Estimated by a model fitted to DFT

{"formula": "α-Al₂O₃", "case": "oxygen self-interstitial next to zinc on the aluminum site", "xc": "ML-HSE06", "remark": "shallow levels aren't counted", "transition level above valence band (+2/+1) [eV]": 0.16}